Rough figures, taken from calculations and perturbed at random

tetragonal SrTiO3, Nb_Ti-Sc_Ti complex by approximate HSE06 (remark: sensitive to the host's soft mode; the perfect host can distort, which the reference lacks) -> binding energy (positive if they attract) (between neutral defects) 3.02 eV
zinc-blende ZnS (space group F-43m), Ag on Zn's site next to interstitial H by approximate HSE06 -> binding energy for all-neutral constituents 3.72 eV
monoclinic HfO2 (space group P21/c), complex of Lu in place of one Hf atom and Lu replacing a Hf atom by approximate HSE06 (remark: the host may rearrange around Lu_Hf–Lu_Hf(+1); a lower state of Lu_Hf–Lu_Hf(+1) may be missing) -> binding energy when E_F lies at the host's own trapped hole's level 1.47 eV
Hf0.5Zr0.5O2 in hafnia's polar orthorhombic form, with Hf and Zr in alternate (001) planes, 1NN complex of substitutional Ga on the Hf site with N at a site normally held by O by approximate HSE06 (remark: Ga_Hf–N_O(+4) has rearranged away from the named sites; the host may rearrange around N_O(+5); N_O(+5) may not be converged) -> stabilization energy of the pair in Ga_Hf(-1) + N_O(+5) → Ga_Hf–N_O(+4) 2.85 eV
rhombohedral LaAlO3, N on O's site next to Si on Al's site by approximate HSE06 -> complex binding energy for total charge 0 0.18 eV
hexagonal La2O3 (space group P-3m1), Al on La's site next to F on O's site by approximate HSE06 (remark: a level of Al_La–F_O(-1) may be missing; a level of F_O(0) may be missing) -> association energy for Al_La(-1) + F_O(0) → Al_La–F_O(-1) -0.09 eV
bixbyite Sc2O3, F substituting for O adjacent to the O monovacancy by approximate HSE06 -> binding energy for E_F pinned at the conduction band's bottom -0.12 eV
rock-salt MgO, vacant oxygen site beside an oxygen vacancy by approximate HSE06 -> complex binding energy with E_F at mid-gap -0.21 eV